A fitted model's guesses for materials that may not exist (not calculations)

compound	space group	functional	ΔEf [eV per atom]
ZrZnGaSc	Pmmm	ML-DFT (r2SCAN)	-0.50
pyridine iodine monochloride (C₅H₅NICl)	P1̄	ML-r²SCAN+rVV10	-0.09